Estimated by a model fitted to DFT

ML-predicted HSE06 run on monoclinic HfO2 [P21/c], nearest-neighbor pair of an O_i interstitial and a P atom occupying an O site finished: defect-pair binding energy for P_O(-1) + O_i(0) → P_O–O_i(-1) = 2.18 eV
surrogate HSE06 run on 4H-SiC, 1NN complex of F on the C sublattice with the F-on-C substitution finished: binding energy for F_C(0) + F_C(0) → F_C–F_C(0) = 2.36 eV
surrogate HSE06 run on alpha-Al2O3, Be on Al's site next to Sb on Al's site finished: binding energy (positive if they attract) (Be_Al(-1) + Sb_Al(+2) → Be_Al–Sb_Al(+1)) = 1.34 eV